ML-PBEsol gives Mn7Nb4Sn (P-3m1, trigonal) a formation energy per atom of -0.1 eV/atom.
ML-r2SCAN gives Al3Ca4Ge4 (C2/m, monoclinic) a G-modulus of 35 GPa.
ML-r2SCAN predicts that the (101) surface of Ge8AlSn7As16 (I-4) has a surface energy γ of 0.5 J m-2.
ML-HSE06 predicts that the Al(Sn) defect in SSn (Pnma, orthorhombic) (remark: further charges may be stable) has a trap level E_t − E_v (0/−1) of 0.8 eV.
ML-r2SCAN predicts that the Va(Co)^0 defect in Co2Ni2WZn2 (C2/m, monoclinic) (cobalt-rich environment) has a formation energy of 1.2 eV.
ML-r2SCAN predicts that HoInO6V2 (C2/m, monoclinic) has a bulk elastic modulus of 176 GPa.
ML-r2SCAN predicts that KLaNbO6Ti (F-43m, cubic) has a G-modulus of 105 GPa.
ML-r2SCAN on a learned potential's paths gives P migration by the vacancy mechanism in Al3VP4 (Pm-3m) (path: the easiest) a barrier height for migration of 1.5 eV.
an ML model of the study of adsorption in HSE06 (starting from r2SCAN's structures) gives the (311) surface of ZrCo2 (Fd-3m) a H adsorption energy (HSE06) of -1.0 eV.
ML-r2SCAN+rVV10 gives the (130) surface of AuCa4Sb3 (C2/m, monoclinic) a surface energy γ of 0.7 J m-2.
ML-r2SCAN+rVV10 gives AgInMgTe3 (Cm, monoclinic) a G-modulus of 13 GPa.
ML-r2SCAN+rVV10 predicts that BaGeS4Sr (P2_1/m, monoclinic) (temp. 300 K) has a κ_L (isotopically pure) of 0.7 W/mK.
ML-r2SCAN gives Re in the Ni matrix (T = 400 K) a ΔG_seg at grain boundaries of -0.2 eV.
ML-r2SCAN gives Sc3Ti3Al4Te3Se3S12 (P-1) an effective hole mass of 1.6 m₀.
ML-r2SCAN gives CrHfSn2 (Pbam, orthorhombic) a plasma frequency of 2.4 eV.
ML-r2SCAN gives BaHf4InN7 (P6_3mc, hexagonal) a formation energy per atom of -1.5 eV/atom.
ML-HSE06 gives Ba2Cr2F11Fr (I4/mmm, tetragonal) a predicted band gap E_g of 5.8 eV.
ML-r2SCAN predicts that Ba4Mo5O28Y6 (P2_1, monoclinic) has an effective hole mass of 14 m₀.
ML-r2SCAN gives a crystalline AlW electrode on HfSiO4 (remark: a learned potential made the glass; this method failed a lab check) an eWF of 4.1 eV.
ML-r2SCAN predicts that a single Zn ↔ Sc site swap in Sc2Zn17 (R-3m, rhombohedral) (charge: 0) has a formation energy of a pair of neighbouring anti-site defects of 2.0 eV.
ML-r2SCAN gives Au2S3Si (Pnnm, orthorhombic) a r2SCAN high-frequency relative permittivity of 6.0.
ML-r2SCAN on a learned potential's paths predicts that Va(Sc) migration in MoO6Sc2 (P2_1/c, monoclinic) (ion charge: 3, path: the easiest) has a barrier height for migration of 1.8 eV.
ML-r2SCAN+rVV10 predicts that Cs2TcIBr5 (I4mm) has an effective hole mass of 1.8 m₀.
an ML model of the study of adsorption in HSE06 (starting from r2SCAN's structures) predicts that the (001) surface of CoSiPo (Pbca) has a H adsorption energy (HSE06) of -0.4 eV.